Rough figures, taken from calculations and perturbed at random

## HfO2 (Pca21), Mg in place of one Hf atom paired with a H_i interstitial
approximate HSE06 results
binding energy evaluated at mid-gap: 0.92 eV